# Neural-network predictions (not simulated directly)

Calculations on SnInZn2Ba (P21/m, #11) with ML-r2SCAN meta-GGA yield an estimated fundamental gap including spin–orbit effects of 0.00 eV.